# Neural-network predictions

ScCu on InP(001) by ML-r2SCAN → areal energy density of the interface -1.32 J m⁻²